Approximate values from a learned model for possibly hypothetical materials (not simulated directly).

With ML-HSE06, we obtain for ZnNaBi (F-43m) an estimated fundamental gap including spin–orbit effects of 0.00 eV.